{"compound": "ordered MgTa₀.₅Nb₁.₅O₆", "space_group": "P2₁", "method": "ML-DFT-HSE06", "remark": "without LO-TO splitting", "highest Γ-point phonon frequency [cm⁻¹]": 928}
{"compound": "a-ZrO₂ with a TiSi overlayer", "method": "ML-DFT-r2SCAN", "remark": "a learned potential made the glass; this method failed a lab check", "effective work function (EWF) [eV]": 3.87}
{"compound": "Ba₆SrZr(BO₃)₆", "space_group": "R-3", "system": "chlorine replacing oxygen (Cl(O)), optimal growth conditions for forming the defect", "method": "ML-r2SCAN with HSE06 band edges", "remark": "further charges may be stable", "defect formation enthalpy with the Fermi energy at midgap [eV]": 1.44}
{"compound": "cubic GaP (100) on stannite-type Ag₂ZnSnS₄ (001), fit 2", "method": "ML-r2SCAN+rVV10 with HSE06 band edges", "VBM of GaP relative to Ag₂ZnSnS₄ [eV]": 1.12}